Output of a DFT surrogate for possibly hypothetical materials (not calculations)

When LaScO3 (space group R-3) is calculated with ML-r2SCAN, the electron Fröhlich coupling constant is 2.96.
When C10H22Cl2CuN2 (space group C2) is calculated with ML-r2SCAN+rVV10 and r2SCAN, the electron Fröhlich coupling constant is 7.0.